{"compound": "Al3GaN4", "space_group": "P4/m", "method": "ML-r2SCANh", "εs": 8.2}
{"compound": "Imma SiB3(010) on I-42d CuInS2(103)", "method": "ML-r2SCAN+rVV10 with HSE06 band edges", "valence band offset ΔEv (positive if lower in CuInS2) [eV]": -0.36}
{"compound": "Ti2Ni9Rh(001) slab", "space_group": "P4/mmm, no. 123", "method": "ML-RPBE", "sulfur adsorption energy calculated with the RPBE functional [eV]": -2.30}
{"compound": "CsKZn2As2", "space_group": "P6_3/mmc, no. 194", "method": "ML-HSE", "estimated bandgap [eV]": 1.04}
{"compound": "Zn2AuAlTe4", "space_group": "Pnnm, no. 58", "method": "ML-HSE", "ε∞": 8.3}
{"compound": "monolayer MoTe2/NiSi2 (111) interface", "method": "ML-r2SCAN+rVV10", "rigid work of separation [J/m^2]": 0.44}
{"compound": "amorphous Se64Si36 oxide", "method": "ML-r2SCAN+rVV10", "remark": "a learned potential made the glass", "Young modulus [GPa]": 43.1}
{"compound": "Co24Y36B26Ga14 glass", "method": "ML-r²SCAN", "remark": "a learned potential made the glass", "formation energy per atom [eV atom⁻¹]": -0.23}
{"compound": "Cu6Al9Te2", "space_group": "P-4m2, no. 115", "method": "ML-HSE", "estimated bandgap [eV]": 0.00}
{"compound": "Ge40Sb22Si15Te23 glass", "method": "ML-r2SCAN+D3", "remark": "a learned potential made the glass", "estimated electronic gap not counting tail states [eV]": 1.08}
{"compound": "K2WO4 (dipotassium tungstate)", "space_group": "P-3m1, no. 164", "method": "ML-r2SCAN+rVV10", "estimated bandgap [eV]": 5.31}
{"compound": "YIrGe", "space_group": "P-62m, no. 189", "method": "ML-r²SCAN", "modulus of rigidity [GPa]": 77}
{"compound": "bilayer TaFe2Te3", "method": "ML-r2SCAN+rVV10", "remark": "this method failed a lab check", "separation energy per unit area [J/m^2]": 0.340}
{"compound": "Y4PtAsTe2(102) slab", "space_group": "P2/m, no. 10", "method": "ML-r2SCAN+rVV10", "E_vac − EF [eV]": 3.44}
{"compound": "KNa3TcO5", "space_group": "I-4, no. 82", "method": "ML-r2SCAN+U", "modulus of rigidity [GPa]": 17.7}
{"compound": "MgTa2VC2N2", "space_group": "P-3m1, no. 164", "method": "ML-r²SCAN", "estimated bandgap [eV]": 0.00}